Estimates for ideal, clean interfaces

- KH(110) with a Nb₃B₄(001) overlayer: surrogate r2SCAN+rVV10 (remark: this method failed a lab check: work of separation) ideal work of separation 1.2 J/m^2
- MgAl₂C₂(101̄1) with a Mo(110) overlayer: surrogate r2SCAN+rVV10 (remark: this method failed a lab check: work of separation) ideal work of separation 2.3 J/m^2
- Be(101̄1) with a NiAs(101̄0) overlayer: surrogate r2SCAN+rVV10 ideal work of separation 1.9 J/m^2
- TaGe₂(0001) with a Sb(0001) overlayer: surrogate r2SCAN+rVV10 ideal work of separation 1.1 J/m^2